Estimates from a network trained on simulations for possibly hypothetical materials (not first-principles results)

crystal, method, remark, ideal work of separation (W_sep) [J m⁻²]
Na(110)/WO₂(100) interface, ML-r2SCAN+rVV10, this method failed a lab check, 1.4
Zr(0001) on Al-ended Nb2AlC(0001) (211 MAX structure), ML-r2SCAN+rVV10, this method failed a lab check, 3.7
Sn(100)/BeAl₂O₄(101) interface, ML-r2SCAN+rVV10, this method failed a lab check, 0.6
Pt₃Sn(111)/Zr-terminated SrZrO₃(101) interface, ML-r2SCAN+rVV10, this method failed a lab check, 1.3
NiAl(110) on MoB2(01−12) (rhombohedral MoB2 structure), ML-r2SCAN+rVV10, this method failed a lab check, 3.2
Ir(111)/Sn-terminated Zr₂SnC(0001) interface, ML-r2SCAN+rVV10, this method failed a lab check, 3.6
Ag(001)/BaO(001) interface, ML-r2SCAN+rVV10, this method failed a lab check, 0.7
RuAl(110)/RuB₂(110) interface, ML-r2SCAN+rVV10, this method failed a lab check, 4.3
Ce(111)/Ni₂B(112) interface, ML-r2SCAN+rVV10, this method failed a lab check, 3.8
Na(110)/ZnO(101̄0) interface, ML-r2SCAN+rVV10, this method failed a lab check, 1.0
Li(110)/CaMoO₄(001) interface, ML-r2SCAN+rVV10, this method failed a lab check, 1.3
Rh(001)/TaN-terminated ε-TaN-type TaN(0001) interface, ML-r2SCAN+rVV10, this method failed a lab check, 3.3